Sr2ScRuO6 (R-3m) was studied in ML-r2SCAN and HSE06, where its high-frequency dielectric constant equals 5.09.
Within ML-r²SCAN, Ba7Cu16CrO16 (I-42m) is found to have an optical dielectric constant calculated with r2SCAN of 5.62.
BaZn2Ge2O7 (Cmcm) was studied in ML-HSE06, where its high-frequency dielectric constant equals 3.01.
Within ML-HSE06, RbFe2S3 (Cmcm) is found to have a high-frequency dielectric constant of 5.17.
Pr2MoO6 (Pca2_1) was studied in ML-r²SCAN, where its optical dielectric constant calculated with r2SCAN equals 4.38.
Within ML-r2SCAN and r2SCAN+rVV10, TiSi3Ge4S12 (P-1) is found to have a high-frequency dielectric constant of 7.08.
LaYIrO6 (P-31c) was studied in ML-r2SCANh, where its high-frequency dielectric constant equals 5.31.
Within ML-HSE06, Ba2MgS3 (Pnma) is found to have a high-frequency dielectric constant of 4.47.
Within ML-r²SCAN, CaMg3H12Au4 (I-4m2) is found to have an optical dielectric constant calculated with r2SCAN of 7.08.
Within ML-HSE06, CdSn2O5 (P-1) is found to have a high-frequency dielectric constant of 4.02.
BaGa2Te4 (Cccm) was studied in ML-r²SCAN, where its high-frequency dielectric constant equals 7.41.
Within ML-PBEsol+U, ScSnMoO6 (P42nm) is found to have a high-frequency dielectric constant of 5.79.